Formula & Symmetry & Functional & Δn at 589 nm \\
\hline
CsLiBeH4 & Cmcm & ML-r2SCAN shifted to the HSE06 gap & 0.0232 \\
BaLuIO6 & P312 & ML-r2SCAN shifted to the HSE06 gap & 0.049 \\
CdSeO3 & R-3c & ML-r2SCAN shifted to the HSE06 gap & 0.132 \\
MgZnS2 & P-4m2 & an ML model of an independent-particle absorption spectrum (r2SCAN, shifted to HSE06's gap) & 0.0119 \\
Cu2GeSiHI3 & P3m1 & an ML model of an independent-particle absorption spectrum (r2SCAN, shifted to HSE06's gap) & 0.33 \\
Na2AgSbCl6 & R3 & ML-r2SCAN shifted to the HSE06 gap + SOC & 0.0134 \\
C32H28Au2F2N2O4 & P-1 & ML-r2SCAN+rVV10 shifted to the HSE06 gap & 0.45 \\
LiMgAlH6 & R3 & ML-r2SCAN shifted to the HSE06 gap & 0.0163 \\
C11H12NO5As & P21 & ML-r2SCAN+rVV10 shifted to the HSE06 gap & 0.162 \\
WCo(SbO4)(OH) & P2_12_12_1 & ML-r2SCAN+U shifted to the HSE06 gap & 0.105 \\
TlLiThBr6 & P312 & ML-r2SCAN+rVV10 shifted to the HSE06 gap & 0.0115 \\
Mg2TlGeP & C2 & ML-r2SCAN+rVV10 shifted to the HSE06 gap & 0.75 \\
SrAg2Ge2P2O11 & P-3 & ML-r2SCAN shifted to the HSE06 gap & 0.0135 \\
TlSnIF2 & P2_1/m & ML-r2SCAN+rVV10 shifted to the HSE06 gap & 0.34 \\
Li4MnB3(PO4)4 & Pm & ML-r2SCAN+U shifted to the HSE06 gap & 0.0175 \\
Zn4Sn2SeTe3Cl8 & P2/c & an ML model of an independent-particle absorption spectrum (r2SCAN+rVV10, shifted to HSE06's gap) & 0.37 \\